Machine-learning estimates, not calculations

Within ML-r²SCAN+rVV10, I4/mcm Ba3SiO5(001) on Fm-3m Rb2TeCl6(100) is found to have a W_sep of 0.42 J/m2.
Within ML-r²SCAN+rVV10, a NaCl-type GdSb (100)/hexagonal VP (10-10) stack is found to have a W_sep of 1.76 J/m2.
a tetragonal Ti₂N (210)/cubic Ir (111) stack was studied in ML-r²SCAN+rVV10, where its W_sep equals 5.24 J/m2.
Within ML-r²SCAN+rVV10, CuAu (101) in contact with Ta₂C (01−12) (remark: this method has passed no lab check, and failed one on pairs that react) is found to have a W_sep of 3.34 J/m2.
a cubic LaS (100)/hexagonal close-packed Os (0001) stack was studied in ML-r²SCAN+rVV10, where its W_sep equals 2.4 J/m2.
Within ML-r²SCAN+rVV10, an A15 Cr₃Si (100)/tetragonal AgLaOS (001) stack (remark: this method failed a lab check: work of separation) is found to have a W_sep of 2.42 J/m2.
Within ML-r²SCAN+rVV10, a 3C-Ag (100)/hexagonal ZrB₂ (11-20) stack is found to have a W_sep of 2.57 J/m2.
P42/mnm SnO2(100) on P21/c LaTaO4(100) was studied in ML-r²SCAN+rVV10, where its W_sep equals 0.93 J/m2.
Within ML-r²SCAN+rVV10, P63/mmc Tm(10-11) on I-42m V3S(110) is found to have a W_sep of 2.91 J/m2.
Within ML-r²SCAN+rVV10, a tetragonal PrOI (001)/hexagonal SrIn₂P₂ (0001) stack is found to have a W_sep of 0.32 J/m2.
Within ML-r²SCAN+rVV10, Pm-3n Nb3Sn(110) on I-42m NiSi3P4(102) (remark: this method failed a lab check: work of separation) is found to have a W_sep of 4.62 J/m2.
Within ML-r²SCAN+rVV10, an orthorhombic NiSi (011)/cubic Ar (111) stack (remark: this method failed a lab check: work of separation) is found to have a W_sep of 0.16 J/m2.
a face-centered cubic Pt (110)/cubic TbNiSb (110) stack was studied in ML-r²SCAN+rVV10 (remark: this method failed a lab check: work of separation), where its W_sep equals 3.74 J/m2.
Within ML-r²SCAN+rVV10, P63/mmc NbSe2(0001) on P4/mmm CuAu(110) is found to have a W_sep of 1.2 J/m2.
Within ML-r²SCAN+rVV10, a face-centered cubic Pd (100)/monoclinic NbSb₂ (10-1) stack is found to have a W_sep of 2.6 J/m2.
Within ML-r²SCAN+rVV10, a cubic ScSb (100)/hexagonal Zr (10-11) stack is found to have a W_sep of 2.52 J/m2.
Within ML-r²SCAN+rVV10, Im-3m Mo(100) on P-421m BaTe3(100) (remark: this method failed a lab check: work of separation) is found to have a W_sep of 2.92 J/m2.
a tetragonal Zr₅Te₄ (110)/cubic RuSi (110) stack was studied in ML-r²SCAN+rVV10 (remark: this method failed a lab check: work of separation), where its W_sep equals 1.54 J/m2.
Within ML-r²SCAN+rVV10, a tetragonal LuVO₄ (110)/tetragonal RbAlF₄ (100) stack is found to have a W_sep of 0.95 J/m2.
Within ML-r²SCAN+rVV10, an α-Ti₃SiC₂ (0001)/hexagonal LaCu₂ (0001) stack is found to have a W_sep of 3.71 J/m2.
an anti-ThCr2Si2-type Gd₂BiO₂ (001)/tetragonal NbRu (111) stack was studied in ML-r²SCAN+rVV10, where its W_sep equals 3.23 J/m2.
I4/mmm WSi2(110) on R-3m RbNdS2(10-11) was studied in ML-r²SCAN+rVV10 (remark: this method failed a lab check: work of separation), where its W_sep equals 0.79 J/m2.
Within ML-r²SCAN+rVV10, La (001) in contact with LaAlO₃ (10−14) (remark: this method failed a lab check: a work of adhesion's change between two substrates) is found to have a W_sep of 1.52 J/m2.
Mg (0001) in contact with B-terminated MoB₂ (0001) was studied in ML-r²SCAN+rVV10 (remark: this method has passed no lab check, and failed one on pairs that react), where its W_sep equals 2.89 J/m2.